Estimates, from a fitted model

For each compound: ML-estimated band gap [electron volts]; ML-estimated bulk modulus [GPa]; ML-estimated enthalpy of formation from the elements [eV per atom]; ML-estimated highest optical mode frequency [cm⁻¹]; ML-estimated thermal conductivity [W/(m K)]
Pr2Sm2Sb8H2O27 3.62 134 -2.2 1163 2.67
As1 Na3 O2 S11 2.62 15.2 -0.59 791 1.04
CsRb2Cl3 8.16 16.7 -2.3 132 1.05
Gd3 O6 Sb1 3.73 112 -3.2 664 1.53
Sn0.9Cu0.1O 1.65 38.2 -1.4 630 2.56
Mo1 S6 Sn3 1.13 31.4 -0.57 401 1.50
Cd0.16Ga0.84Sb0.8Te0.2 0.82 54 -0.26 234 4.35
SrPr0.8Bi0.2CuSe3 1.62 48.6 -1.6 200 0.79